Estimates for ideal, clean interfaces

film of Pnma NdGaO<sub>3</sub>(110) on P-3m1 Rb<sub>2</sub>PtC<sub>2</sub>(11-20) / ML-estimated r2SCAN+rVV10 / work per unit area to separate the interface into two free surfaces 1.31 J/m2
film of Cmcm YGe<sub>3</sub>(010) on P6<sub>3</sub>/mmc Os(10-10) / ML-estimated r2SCAN+rVV10 / work per unit area to separate the interface into two free surfaces 4.48 J/m2
film of P6<sub>3</sub>/mmc C(0001) on Fm-3m Pt(100) / ML-estimated r2SCAN+rVV10 / work per unit area to separate the interface into two free surfaces 0.57 J/m2
film of Fm-3m Pd(110) on P6<sub>3</sub>/m Nb<sub>3</sub>S<sub>4</sub>(10-10) / ML-estimated r2SCAN+rVV10 / work per unit area to separate the interface into two free surfaces 2.34 J/m2
film of Pm-3n V<sub>3</sub>Si(111) on Cmcm TlI(001) / ML-estimated r2SCAN+rVV10 (remark: this method failed a lab check: work of separation) / work per unit area to separate the interface into two free surfaces 1.24 J/m2
Be(0001) deposited on Ta<sub>2</sub>C(0001) / ML-estimated r2SCAN+rVV10 (remark: this method has passed no lab check, and failed one on pairs that react) / reversible work per unit area to separate the interface into two free surfaces 4.64 J/m2
film of I4/mmm ZrH<sub>2</sub>(101) on P6<sub>3</sub>/mmc Ti(10-10) / ML-estimated r2SCAN+rVV10 / work per unit area to separate the interface into two free surfaces 3.19 J/m2
R-3c InF3(10-14) on Cmc21 K2S3(100) / ML-estimated r2SCAN+rVV10 / work per unit area to separate the interface into two free surfaces 1.34 J/m2
film of I4/mmm In(001) on Im-3m Ir<sub>3</sub>Ge<sub>7</sub>(110) / ML-estimated r2SCAN+rVV10 / work per unit area to separate the interface into two free surfaces 1.78 J/m2
film of Pm-3m ScRh<sub>3</sub>(100) on I4<sub>1</sub>/a SrMoO<sub>4</sub>(001) / ML-estimated r2SCAN+rVV10 (remark: this method failed a lab check: work of separation) / work per unit area to separate the interface into two free surfaces 1.54 J/m2
film of Pbcn V<sub>2</sub>C(110) on F-43m BeSe(110) / ML-estimated r2SCAN+rVV10 (remark: this method failed a lab check: work of separation) / work per unit area to separate the interface into two free surfaces 2.33 J/m2
film of Fm-3m Au(111) on C2/m TiO(20-1) / ML-estimated r2SCAN+rVV10 / work per unit area to separate the interface into two free surfaces 2.47 J/m2
P4/nmm LiOH(001) on Ama2 Sr2SnS4(100) / ML-estimated r2SCAN+rVV10 / work per unit area to separate the interface into two free surfaces 0.44 J/m2
film of I4<sub>1</sub>md NbP(103) on Immm RbO(011) / ML-estimated r2SCAN+rVV10 (remark: this method failed a lab check: work of separation) / work per unit area to separate the interface into two free surfaces 0.5 J/m2
film of Fd-3m LaRh<sub>2</sub>(100) on P-42<sub>1</sub>m BaSe<sub>3</sub>(001) / ML-estimated r2SCAN+rVV10 (remark: this method failed a lab check: work of separation) / work per unit area to separate the interface into two free surfaces 2.85 J/m2
film of R-3m KNdTe<sub>2</sub>(0001) on P-3m1 MgCl<sub>2</sub>(0001) / ML-estimated r2SCAN+rVV10 / work per unit area to separate the interface into two free surfaces 0.17 J/m2
Hf(0001) deposited on layered boron nitride-type BN(0001) / ML-estimated r2SCAN+rVV10 (remark: this method failed its lab check) / reversible work per unit area to separate the interface into two free surfaces 0.43 J/m2
R-3m Ti5Al2C3(0001) on Fm-3m YB12(110) / ML-estimated r2SCAN+rVV10 / work per unit area to separate the interface into two free surfaces 5.53 J/m2
tetragonal ZrSiS(001)/rhombohedral BaSnF6(10-10) interface / ML-estimated r2SCAN+rVV10 (remark: this method failed a lab check: work of separation) / work per unit area to separate the interface into two free surfaces 0.64 J/m2
film of Pm-3n V<sub>3</sub>Ge(100) on P6<sub>3</sub>/mmc AuSn(10-11) / ML-estimated r2SCAN+rVV10 / work per unit area to separate the interface into two free surfaces 2.69 J/m2
film of Pm-3m PaIr<sub>3</sub>(110) on F-43m LiAlSi(110) / ML-estimated r2SCAN+rVV10 (remark: this method failed a lab check: work of separation) / work per unit area to separate the interface into two free surfaces 4.12 J/m2
film of P6<sub>3</sub>/mmc C(0001) on I4<sub>1</sub>/a CaMoO<sub>4</sub>(001) / ML-estimated r2SCAN+rVV10 (remark: this method failed a lab check: work of separation) / work per unit area to separate the interface into two free surfaces 0.31 J/m2
P63/mmc Ti3Al(0001) on Fm-3m Fe3Si(111) / ML-estimated r2SCAN+rVV10 / work per unit area to separate the interface into two free surfaces 3.86 J/m2
film of Pmmn TaNi<sub>3</sub>(010) on Fmmm Cs<sub>2</sub>P<sub>3</sub>(001) / ML-estimated r2SCAN+rVV10 (remark: this method failed a lab check: work of separation) / work per unit area to separate the interface into two free surfaces 0.55 J/m2